The ML-estimated elastic stiffness constant C13 of CsMgF3 at room temperature is 25.0 GPa.